Neural-network predictions for known or invented materials (not simulated directly).

- NaSr3TaO6 (Ama2), at 300 K: ML-r2SCAN median mean free path of heat-carrying phonons 30 nm
- HfSn7Mo2O20 (Cmmm), at 300 K: ML-r2SCAN median mean free path of heat-carrying phonons 86 nm